# ML estimates for possibly hypothetical materials (not simulated directly)

When the Dy/AlN(0001) interface is calculated with ML-DFT (r2SCAN), the interface energy is 0.1 J/m².

When the HfGe/α-Ga2O3(0001) interface is calculated with ML-DFT (r2SCAN), the interface energy is -3.3 J/m².

When the Ti2Pd3/CdS(0001) interface is calculated with ML-DFT (r2SCAN), the interface energy is -0.1 J/m².

We ran ML-DFT (r2SCAN) on the IrSn2/AlN(10-10) interface and found that its interface energy is 2.4 J/m².